# ML estimates (not calculations)

compound & symmetry & method & Young's modulus [GPa] \\
\hline
GaAsSe$_{3}$ & C2/m, #12 & ML-r2SCAN+D4 & 27.1 \\